Surrogate-model predictions for real and hypothetical materials (not calculations)

With ML-r2SCAN+rVV10 with HSE06 band edges, we obtain for the Co(10$\bar{1}$0)/ML arsenene junction (remark: this method failed a lab check) a Schottky barrier Φ$_n$ of 0.82 eV.

With ML-r2SCAN, we obtain for the (0001) surface of Ba3(InO3)As (space group P63/mmc) a specific surface energy of 0.71 J/m².

With ML-HSE06, we obtain for NaCuAl$_2$Te$_4$ (space group I$\bar{4}$) a predicted E$_{gap}$ of 2.43 eV.

With ML-r2SCAN+rVV10, we obtain for CuPdTe$_4$(001) surface (space group P2/m) a work function φ of 4.94 eV.

With ML-r2SCAN+rVV10, we obtain for K$_5$Rb$_{15}$Tl$_{10}$Cl$_{12}$F$_{18}$ (space group P$\bar{1}$) a ΔE$_f$ of -2.36 eV/atom.

Calculations on W$_2$Si$_3$ (space group I4/mmm) with ML-r2SCAN yield a compression modulus of 239 GPa.

Calculations on NbIrSi (space group R-3m) with ML-r2SCAN yield an average linear thermal expansivity at T = 300 K of 5.9 ppm/°C.

Calculations on melt-quenched amorphous La$_{20.9}$Al$_{10.3}$Si$_{3.8}$Ta$_3$O$_{62}$ with ML-r2SCAN (remark: a learned potential made the glass) yield a per-atom formation energy of -3.45 eV/atom.